Machine-learning estimates.

[ML-r²SCAN+rVV10] CoH2Li2 (I4/mmm, tetragonal): predicted band gap = 0.00 eV